Estimates for ideal, clean interfaces

With ML-predicted r²SCAN+rVV10, we obtain for a R$\bar{3}$m KYS$_{2}$(0001)/Pnnm calcium bromide (010) junction an ideal work of separation (W$_{sep}$) of 0.1 J/m^2.

Calculations on Im-3m Nb(110) on Pm-3m UO3(100) with ML-predicted r²SCAN+rVV10 (remark: this method failed a lab check: work of separation) yield an ideal work of separation (W$_{sep}$) of 2.9 J/m^2.

With ML-predicted r²SCAN+rVV10, we obtain for a P6/mmm SrPd$_{5}$(0001)/Pm$\bar{3}$m TbMg(100) junction an ideal work of separation (W$_{sep}$) of 4 J/m^2.

With ML-predicted r²SCAN+rVV10, we obtain for Pnma Co2Si(001) on Fm-3m HfN(100) an ideal work of separation (W$_{sep}$) of 3 J/m^2.

With ML-predicted r²SCAN+rVV10, we obtain for a R3m nickel(II) sulfide (11$\bar{2}$0)/C2/m yttrium disilicate (110) junction (remark: this method failed a lab check: work of separation) an ideal work of separation (W$_{sep}$) of 0.7 J/m^2.

Calculations on Im-3m Li(111) on Pm-3m AuZn(111) with ML-predicted r²SCAN+rVV10 yield an ideal work of separation (W$_{sep}$) of 2.6 J/m^2.

With ML-predicted r²SCAN+rVV10, we obtain for a P6$_{3}$/mmc zinc(0001)/P6$_{3}$/mmc beryllium(10$\bar{1}$0) junction an ideal work of separation (W$_{sep}$) of 2 J/m^2.

Calculations on a P6$_{3}$mc cadmium sulfide (10$\bar{1}$0)/P6$_{3}$/mmc manganese telluride (10$\bar{1}$0) junction with ML-predicted r²SCAN+rVV10 yield an ideal work of separation (W$_{sep}$) of 0.8 J/m^2.

With ML-predicted r²SCAN+rVV10, we obtain for Pm-3m SrHg(100) on Pnma LaRhO3(001) (remark: this method failed a lab check: work of separation) an ideal work of separation (W$_{sep}$) of 3 J/m^2.

Calculations on a Fm$\bar{3}$m Co$_{2}$FeAl(111)/Cmcm Fe$_{3}$Al$_{2}$Si$_{4}$(010) junction with ML-predicted r²SCAN+rVV10 yield an ideal work of separation (W$_{sep}$) of 4.7 J/m^2.

Calculations on P63/mmc Hf(10-11) on Fm-3m DyH2(111) with ML-predicted r²SCAN+rVV10 yield an ideal work of separation (W$_{sep}$) of 2.1 J/m^2.

Calculations on a Pm$\bar{3}$n trivanadium silicide (111)/P$\bar{3}$m1 neodymium oxide (0001) junction with ML-predicted r²SCAN+rVV10 (remark: this method failed a lab check: work of separation) yield an ideal work of separation (W$_{sep}$) of 2.7 J/m^2.

With ML-predicted r²SCAN+rVV10, we obtain for Pnma YScO3(110) on P-3m1 Tm2O2S(0001) an ideal work of separation (W$_{sep}$) of 1.6 J/m^2.

With ML-predicted r²SCAN+rVV10, we obtain for a P3$_{1}$21 tellurium(10$\bar{1}$0)/P$\bar{3}$m1 SrMg$_{2}$N$_{2}$(10$\bar{1}$1) junction an ideal work of separation (W$_{sep}$) of 0.6 J/m^2.

With ML-predicted r²SCAN+rVV10, we obtain for Pnma Co2Si(001) on Fm-3m Ag(110) an ideal work of separation (W$_{sep}$) of 2.3 J/m^2.

Calculations on a Pm$\bar{3}$m Cu$_{3}$Au(111)/I4/mmm tungsten disilicide (001) junction with ML-predicted r²SCAN+rVV10 yield an ideal work of separation (W$_{sep}$) of 3.1 J/m^2.

Calculations on a P4/mmm platinum manganese (001)/Fm$\bar{3}$m Co$_{2}$MnAl(100) junction with ML-predicted r²SCAN+rVV10 yield an ideal work of separation (W$_{sep}$) of 5.1 J/m^2.

Calculations on a Fd$\bar{3}$m LaRh$_{2}$(111)/P6$_{3}$/mmc Ti$_{2}$AlN(0001) junction with ML-predicted r²SCAN+rVV10 yield an ideal work of separation (W$_{sep}$) of 3.2 J/m^2.

Calculations on Pm-3m TbMg(100) on Pmn21 Cu2HgSiS4(010) with ML-predicted r²SCAN+rVV10 (remark: this method failed a lab check: work of separation) yield an ideal work of separation (W$_{sep}$) of 3.1 J/m^2.

With ML-predicted r²SCAN+rVV10, we obtain for Fd-3m La2Hf2O7(110) on Pbcn MgTe2O5(001) an ideal work of separation (W$_{sep}$) of 0.8 J/m^2.

With ML-predicted r²SCAN+rVV10, we obtain for a P6$_{3}$/mmc ruthenium(10$\bar{1}$0)/I4/mmm Ca$_{4}$As$_{2}$O(101) junction (remark: this method failed a lab check: work of separation) an ideal work of separation (W$_{sep}$) of 2.4 J/m^2.

Calculations on a P$\bar{6}$m2 gallium selenide (0001)/P$\bar{3}$m1 GST(0001) junction with ML-predicted r²SCAN+rVV10 yield an ideal work of separation (W$_{sep}$) of 0.2 J/m^2.

Calculations on a Cmcm LaRh(010)/P$\bar{6}$m2 niobium nitride (10$\bar{1}$0) junction with ML-predicted r²SCAN+rVV10 yield an ideal work of separation (W$_{sep}$) of 2.5 J/m^2.

Calculations on a P6$_{3}$/mmc SrAgP(10$\bar{1}$0)/Pnma barium chloride (001) junction with ML-predicted r²SCAN+rVV10 yield an ideal work of separation (W$_{sep}$) of 0.5 J/m^2.

Calculations on iridium oxide (101) with a lanthanum(111) overlayer with ML-predicted r²SCAN+rVV10 (remark: this method has passed no lab check, and failed one on pairs that react) yield a separation work of 5.1 J/m^2.

Calculations on P63/mmc Ti3Al(0001) on R-3m Al4C3(0001) with ML-predicted r²SCAN+rVV10 (remark: this method failed a lab check: work of separation) yield an ideal work of separation (W$_{sep}$) of 2.1 J/m^2.

With ML-predicted r²SCAN+rVV10, we obtain for F-43m ScPdSb(110) on F-43m YNiBi(100) an ideal work of separation (W$_{sep}$) of 1.8 J/m^2.

Calculations on Cmcm ZrSi2(021) on Fd-3m Si(110) with ML-predicted r²SCAN+rVV10 (remark: this method failed a lab check: work of separation) yield an ideal work of separation (W$_{sep}$) of 2.3 J/m^2.

With ML-predicted r²SCAN+rVV10, we obtain for a P4/mmm titanium aluminide (110)/Fd$\bar{3}$m magnesium aluminate (100) junction (remark: this method failed a lab check: work of separation) an ideal work of separation (W$_{sep}$) of 2.5 J/m^2.

With ML-predicted r²SCAN+rVV10, we obtain for a Pm$\bar{3}$m ScPt(110)/Fm$\bar{3}$m Co$_{2}$MnGa(100) junction an ideal work of separation (W$_{sep}$) of 3.6 J/m^2.

Calculations on an I4/mcm pentavanadium trisilicide (100)/F$\bar{4}$3m cadmium telluride (100) junction with ML-predicted r²SCAN+rVV10 (remark: this method failed a lab check: work of separation) yield an ideal work of separation (W$_{sep}$) of 2.2 J/m^2.

With ML-predicted r²SCAN+rVV10, we obtain for Pnnm CrB4(100) on Pm-3m TiRu(110) an ideal work of separation (W$_{sep}$) of 5.5 J/m^2.